In place of calculations or measurements, all entries below give a machine-learned model's estimate of what the named method would yield. Some random noise has been added.

The binding energy for neutral defects (energy cost of separating the pair) obtained with surrogate HSE06 for the Cd_Si–Zr_Si center in diamond cubic silicon (Fd3̄m, no. 227) is about 1.1 eV.
Surrogate HSE06 predicts the binding energy (neutral pair from neutral constituents, energy cost of separating the pair) for beryllium at a substitutional site paired with silver at a substitutional site (Be$_{\mathrm{Ge}}$–Ag$_{\mathrm{Ge}}$) in α-germanium to be about 0.55 eV.
Surrogate r²SCAN predicts the segregation energy per atom (most stable interface position minus a position inside the semiconductor) for the tungsten interstitial located at the Si(100)/HfO2 boundary (remark: an idealized interface; a learned potential made the glass) to be 0.3 eV.
[surrogate HSE06] The association energy for neutral pair from neutral constituents (energy cost of separating the pair) for the O–Li complex (O<sub>i</sub>–Li<sub>C</sub>) in diamond (C) is about 6.1 eV.
For the relaxed separation energy per unit area of corundum-structured Al2O3(0001) coated with Rh(111), with a sheet density of 7.7e14 chlorine atoms per cm² at the boundary (remark: this method failed a lab check: a work of adhesion's change between two substrates), surrogate r2SCAN+rVV10 yields 0.6 J/m².
If surrogate r²SCAN is used for the Pt_i defect at the interface that Si(111) forms with Ta2AlC (remark: an idealized interface), the resulting interfacial segregation energy (energy at the preferred interface site, taking the semiconductor interior as zero) is about -2.5 eV.
Going by surrogate r²SCAN, the bulk-to-interface transfer energy (dopant energy at the best interface site minus that in the semiconductor) for an extra silver atom between lattice sites at the plane of contact between LaZn and Si(100) (remark: an idealized interface) should be -2.80 eV.
For the work of separation (relaxed separated slabs minus the joined interface, per unit area, with the impurity on its preferred side) for an overlayer of Au(001) on VC(001) with 10.6 atoms/nm² of manganese at the buried interface (remark: not checked against measurements), the surrogate r²SCAN value is 2.78 J/m².
In the surrogate r2SCAN+rVV10 description of the NiAl(110)/Ni2B(112) boundary decorated with 8.8 hydrogen atoms per square nanometre (remark: this method has passed no lab check, and failed one on pairs that react), the relaxed separation work (lower of the values for leaving the impurity on the film or on the substrate) is about 2.30 J/m².
The value we adopt for the surrogate HSE06 complex binding energy for neutral defects (positive if bound) of the zirconium-hydrogen pair (Zr_Ga–H_i) in wurtzite gallium(III) nitride is about 1.13 eV.
In surrogate r²SCAN, the best-site segregation energy associated with LaSi2 on Ge(100) with a single antimony atom replacing Ge at the interface (remark: an idealized interface) is -1.53 eV.
The segregation energy for nitrogen on the Si sublattice at the interface between IrSn2 (relaxed from COD 9009019) and Si(110) (remark: an idealized interface), according to surrogate r²SCAN, is -2.2 eV.
The separation energy per unit area (after relaxation, impurity kept on the side that minimizes the energy) obtained with surrogate r2SCAN+rVV10 for Pt(111) on RuO2(110) with hydrogen at 5.1 atoms per nm² between them (remark: this method has passed no lab check, and failed one on pairs that react) is about 1.40 J/m².
Our surrogate HSE06 estimate of the binding energy (positive if they attract) (between neutral defects) for a pair made of substitutional arsenic on the germanium site and substitutional calcium on the silicon site in zinc blende Si$_{0.5}$Ge$_{0.5}$ (No. 216, ordered alloy) is 1.8 eV.
